Properties predicted by machine learning for materials that may not exist:

ML-r2SCAN meta-GGA gives LaU2Co8B10Pt6 (I41/acd) a R at λ = 633 nm of 55.4 %.

ML-r2SCAN+rVV10 predicts that Ba3AgPd (P6_3/mmc) has a R at λ = 633 nm of 50.2 %.

ML-r2SCAN meta-GGA gives Sr2Ir2Au (Immm) a R at λ = 633 nm of 45.7 %.

ML-r2SCAN+rVV10 gives Sc4PTe2S (P2/m) a R at λ = 633 nm of 35.8 %.

ML-r2SCAN meta-GGA gives YAl4Sn6 (I-42m) a R at λ = 633 nm of 72.3 %.

ML-r2SCAN meta-GGA gives Yb2Au3Sn2 (R-3m) a R at λ = 633 nm of 59.0 %.

ML-r2SCAN meta-GGA predicts that Ni9Zn2Zr (P4/mmm) has a R at λ = 633 nm of 65.6 %.

ML-r2SCAN meta-GGA predicts that CaMg2Nb6Re6Pt6 (Cmm2) has a R at λ = 633 nm of 57.6 %.

ML-r2SCAN meta-GGA gives Mg8Al24Ga3Ge (Immm) a R at λ = 633 nm of 82.1 %.

ML-r2SCAN meta-GGA gives Ti4CrCo3 (P4/mmm) a R at λ = 633 nm of 49.6 %.

ML-r2SCAN meta-GGA gives SrNb4Ga6 (P-6m2) a R at λ = 633 nm of 52.2 %.

ML-r2SCAN meta-GGA gives GaBi2Mn (Pmm2) a R at λ = 633 nm of 64.1 %.

ML-r2SCAN meta-GGA predicts that TiTaNb3 (C2/m) has a R at λ = 633 nm of 56.9 %.

ML-r2SCAN meta-GGA gives In2FeSbRh2 (Cm) a R at λ = 633 nm of 53.0 %.

ML-r2SCAN meta-GGA predicts that Ca5YGa2 (Pbam) has a R at λ = 633 nm of 60.6 %.

ML-r2SCAN meta-GGA predicts that Sc2Re3Os (P6_3/mmc) has a R at λ = 633 nm of 61.3 %.

ML-r2SCAN meta-GGA gives Sc4CN (P2/m) a R at λ = 633 nm of 35.4 %.

ML-r2SCAN meta-GGA gives WCu2Zn6 (C2/m) a R at λ = 633 nm of 57.3 %.

ML-r2SCAN meta-GGA predicts that Sc3Cu16Pd8Rh12 (I4/mmm) has a R at λ = 633 nm of 63.4 %.

ML-r2SCAN meta-GGA gives Ca2Al (Pnma) a R at λ = 633 nm of 59.7 %.

ML-r2SCAN meta-GGA gives Ba6La9Er6In3Pt2 (R3m) a R at λ = 633 nm of 58.2 %.

ML-r2SCAN+rVV10 predicts that Y3ZrO (Pm-3m) has a R at λ = 633 nm of 52.9 %.

ML-r2SCAN meta-GGA predicts that Si3Ge2Mo4Pt21 (P-3) has a R at λ = 633 nm of 59.8 %.

ML-r2SCAN meta-GGA gives La2Ni6GaSi (C2/m) a R at λ = 633 nm of 60.8 %.

ML-r2SCAN meta-GGA gives In3Cu6Si2Ge4Pt21 (I4/mmm) a R at λ = 633 nm of 59.9 %.

ML-r2SCAN meta-GGA gives La2Se5Ge (Pbam) a R at λ = 633 nm of 31.7 %.

ML-r2SCAN meta-GGA predicts that Sc3NSe2 (C2/c) has a R at λ = 633 nm of 23.5 %.

ML-r2SCAN meta-GGA predicts that MgInGa (C2/m) has a R at λ = 633 nm of 83.2 %.

ML-r2SCAN meta-GGA predicts that Sr10La4Mg8Zn3 (P422) has a R at λ = 633 nm of 63.3 %.

ML-r2SCAN meta-GGA gives CaIrAlGe (P-6m2) a R at λ = 633 nm of 56.1 %.

ML-r2SCAN meta-GGA gives Ca5La2Rh3 (Cmc21) a R at λ = 633 nm of 51.5 %.

ML-r2SCAN meta-GGA predicts that CoRhAl2 (P-3c1) has a R at λ = 633 nm of 53.3 %.